Surrogate-model predictions

Task: estimate the estimated r2SCAN+rVV10 result for Mo (110) covered by Ti$_4$O$_5$ (100).
Answer: ideal work of separation 3.46 J/m²

Q: What does estimated r2SCAN+rVV10 give for Im-3m K(100) on P-3m1 La2O3(01-11) (remark: this method failed a lab check: work of separation)?
A: The ideal work of separation is 0.27 J/m².

Task: estimate the estimated r2SCAN+rVV10 result for CaHBr (001) covered by Ti$_2$GaC (0001) (remark: this method failed a lab check: work of separation).
Answer: ideal work of separation 0.65 J/m²

Q: What does estimated r2SCAN+rVV10 give for P63/mmc Hf2S(0001) on R-3m Ti5Al2C3(0001)?
A: The ideal work of separation is 3.67 J/m².

Q: What does estimated r2SCAN+rVV10 give for BaSe$_3$ (100) covered by K$_2$SnCl$_6$ (111)?
A: The ideal work of separation is 0.25 J/m².

Task: estimate the estimated r2SCAN+rVV10 result for I4/mcm Ir3Si(001) on I41/amd TiO2(112) (remark: this method failed a lab check: work of separation).
Answer: ideal work of separation 2.02 J/m²

Task: estimate the estimated r2SCAN+rVV10 result for MgO (100) covered by MgSiAs$_2$ (110).
Answer: ideal work of separation 0.34 J/m²

Task: estimate the estimated r2SCAN+rVV10 result for Ru (10$\bar{1}$1) covered by Fe$_3$C (010).
Answer: ideal work of separation 5.19 J/m²

Task: estimate the estimated r2SCAN+rVV10 result for AgScSe$_2$ (0001) covered by TlBr (110).
Answer: ideal work of separation 0.76 J/m²

Q: What does estimated r2SCAN+rVV10 give for Cmcm TaB(111) on P-6m2 MoP(10-10)?
A: The ideal work of separation is 3.57 J/m².

Q: What does estimated r2SCAN+rVV10 give for Ta (100) covered by TiSi$_2$ (111) [Fddd]?
A: The ideal work of separation is 4.29 J/m².

Task: estimate the estimated r2SCAN+rVV10 result for CoSn$_2$ (101) covered by TiB$_2$ (0001).
Answer: ideal work of separation 3.64 J/m²

Q: What does estimated r2SCAN+rVV10 give for Y$_3$Ge$_4$ (001) covered by SrHg (110)?
A: The ideal work of separation is 1.53 J/m².

Task: estimate the estimated r2SCAN+rVV10 result for TaNi$_2$ (001) covered by TaTe$_4$ (110).
Answer: ideal work of separation 2.12 J/m²

Task: estimate the estimated r2SCAN+rVV10 result for cubic GeTe (110) covered by Ti$_3$AlN (110) (remark: this method failed a lab check: work of separation).
Answer: ideal work of separation 3.4 J/m²

Q: What does estimated r2SCAN+rVV10 give for C2/m Nb2Se(001) on Im-3m K(110)?
A: The ideal work of separation is 0.62 J/m².

Task: estimate the estimated r2SCAN+rVV10 result for TeO$_2$ (101) covered by K$_3$As (0001).
Answer: ideal work of separation 0.78 J/m²

Task: estimate the estimated r2SCAN+rVV10 result for Ac (111) covered by Mo$_3$Te$_4$ (01$\bar{1}$2).
Answer: ideal work of separation 1.65 J/m²

Q: What does estimated r2SCAN+rVV10 give for hexagonal MoTe$_2$ (0001) covered by LaPb$_3$ (111) (remark: this method failed a lab check: work of separation)?
A: The ideal work of separation is 0.52 J/m².

Q: What does estimated r2SCAN+rVV10 give for Fm-3m Ir(111) on Fm-3m GeTe(111) (remark: this method failed a lab check: work of separation)?
A: The ideal work of separation is 2.09 J/m².

Q: What does estimated r2SCAN+rVV10 give for SrO$_2$ (001) covered by tetragonal HfO$_2$ (100)?
A: The ideal work of separation is 1.37 J/m².

Q: What does estimated r2SCAN+rVV10 give for Na$_3$P (0001) covered by SrCl$_2$ (111)?
A: The ideal work of separation is 0.44 J/m².

Task: estimate the estimated r2SCAN+rVV10 result for BaMg$_2$Sb$_2$ (0001) covered by HoTe (100) (remark: this method failed a lab check: work of separation).
Answer: ideal work of separation 0.74 J/m²

Q: What does estimated r2SCAN+rVV10 give for CaCd$_2$Sb$_2$ (01$\bar{1}$1) covered by YCu$_5$ (11$\bar{2}$1) (remark: this method failed a lab check: work of separation)?
A: The ideal work of separation is 1.65 J/m².

Q: What does estimated r2SCAN+rVV10 give for SrHg (100) covered by Ta$_2$C (0001)?
A: The ideal work of separation is 2.59 J/m².

Task: estimate the estimated r2SCAN+rVV10 result for Ba(110) on AlN(10−10) (wurtzite structure) (remark: this method failed its lab check).
Answer: ideal work of separation 1.58 J/m²

Q: What does estimated r2SCAN+rVV10 give for MnGa (001) on top of Cs2PtCl6 (100) (remark: this method failed a lab check: work of separation)?
A: The ideal work of separation is 0.46 J/m².

Q: What does estimated r2SCAN+rVV10 give for R-3m Ti8C5(01-12) on Pna21 ZnCl2(010) (remark: this method failed a lab check: work of separation)?
A: The ideal work of separation is 1.56 J/m².

Task: estimate the estimated r2SCAN+rVV10 result for I4/mmm NbGa3(101) on P3121 BeF2(10-10) (remark: this method failed a lab check: work of separation).
Answer: ideal work of separation 0.6 J/m²

Q: What does estimated r2SCAN+rVV10 give for Zr$_3$Al$_3$C$_5$ (0001) covered by In (001)?
A: The ideal work of separation is 1.63 J/m².

Task: estimate the estimated r2SCAN+rVV10 result for RbNdO$_2$ (0001) covered by Nb$_6$C$_5$ (11$\bar{1}$) (remark: this method failed a lab check: work of separation).
Answer: ideal work of separation 0.65 J/m²

Q: What does estimated r2SCAN+rVV10 give for P6/mmm YB2(11-20) on Pnma LaGaO3(100) (remark: this method failed a lab check: work of separation)?
A: The ideal work of separation is 3.02 J/m².